According to ML-DFT-HSE06, the lithium copper nitride Li8CuN3 (space group C2/m, #12) has an ε∞ of 5.14. At the ML-r2SCAN+rVV10 with HSE06 band edges level, Fm-3m TiC(100) on Pnma GdAlO3(110) (remark: this method failed a lab check; 4f levels left out) shows an Ec − EF at the interface of 3.21 eV.